Approximate values from a learned model for possibly hypothetical materials (not first-principles results):

Calculations on InCaCsBr6 [P312] with ML-r²SCAN+rVV10 (remark: without LO-TO splitting) yield a top optical phonon of 227 cm⁻¹.
With ML-r²SCAN+rVV10 with HSE06 band edges, we obtain for Bi(0001) on a CaSnO3(001) (orthorhombic perovskite type) substrate an electron barrier of 0.85 eV.
Calculations on the ZnO(10-10)/LaS interface with ML-r²SCAN with HSE06 band edges (remark: this method failed a lab check) yield an electron barrier of -0.16 eV.
With ML-r²SCAN+rVV10, we obtain for the (001) surface of Fr2Pd3Te4 [Fmmm] an ionization potential of 3.63 eV.
Calculations on NaSbO3 [R-3] with ML-r²SCANh yield a static permittivity of 7.2.
Calculations on amorphous Sb61Mg39 oxynitride with 39% N with an ML model of a learned potential yield a density of 4.59 g/cm³.
Calculations on the (001) ScBeZnPN4 surface [Pna2_1] with ML-DFT-r2SCAN yield an ionization potential of 5.10 eV.
With ML-DFT-r2SCAN, we obtain for the Cd2SeTe(001)/ZrRu2 interface an interface energy of 0.37 J/m².
Calculations on SnO monolayer supported on CuZn(110) with ML-r²SCAN+rVV10 yield a unrelaxed work of separation of 0.91 J/m².
With ML-DFT-r2SCAN, we obtain for tungsten containing dissolved antimony at 700 kelvin a free energy of segregation to grain boundaries of -1.83 eV.
With ML-r²SCAN+U, with HSE06's ε∞, we obtain for V3Ti2O10 [Pmn2_1] a static permittivity of 105.
With ML-r²SCAN with HSE06 band edges, we obtain for Ga on Si's site in Y2Si2O7 [C2/m] (in the growth that favours it most) (remark: further charges may be stable) a formation energy with Fermi level in mid gap of 0.44 eV.
Calculations on NbTa2Te6 [P-31m] with ML-PBEsol + spin-orbit coupling yield a resistivity at 300 K of 114 μΩ cm.
Calculations on a crystalline Mo3ZrN4 electrode on a-HfSiO4 with ML-DFT-r2SCAN (remark: a learned potential made the glass; this method failed a lab check) yield an effective work function of 3.93 eV.
Calculations on FeAs2TeO8 [P-1] with ML-r²SCAN+U (remark: without LO-TO splitting) yield a top optical phonon of 896 cm⁻¹.
With ML-DFT-r2SCAN, we obtain for the (010) ZrAsPO7 surface [C2/c] a surface energy of 0.76 J/m².
With ML-r²SCAN+rVV10, we obtain for V3Sn(100) (Pm-3n) on Ti4O5(100) (I4/m) (remark: this method failed a lab check) a work of separation of 3.08 J/m².
Calculations on the (10-11) Zr2ScTlSe6 surface [P-31m] (from the bulk band edges) with ML-DFT-HSE06 yield an ionization potential of 5.57 eV.
Calculations on the KNbO3/K0.5Na0.5Ta0.75Nb0.25O3 heterojunction grown on NdScO3(001) with an ML model of a dielectric-dependent hybrid + spin-orbit coupling (remark: this method failed a lab check) yield a hole barrier from the first layer into the second of 0.15 eV.
Calculations on the (112) RhGaHf2 surface [P4/mmm] with ML-DFT-r2SCAN yield a work function of 3.99 eV.
With ML-DFT-HSE06, we obtain for TiLiO3 [P2_1/c] a predicted band gap of 4.37 eV.
With ML-r²SCAN, quasi-harmonic to first order, we obtain for GaCu3 [P6_3/mmc] a mean linear thermal expansion at 300 K by r2SCAN of 16.9 10⁻⁶/K.
Calculations on ordered Sr0.5Ca0.5AgP [P-3m1] with ML-DFT-r2SCAN (remark: without LO-TO splitting) yield a top optical phonon of 256 cm⁻¹.
With ML-DFT-HSE06, we obtain for Ir2CuN4 [Fd-3m] a predicted band gap of 0.00 eV.